These calculated values have been blurred a little, so none is exact

* cubic BAs (boron arsenide) [F4̄3m], diffusion of interstitial nickel, zinc-blende, net charge 0: approximate HSE06 3D migration barrier 1.42 eV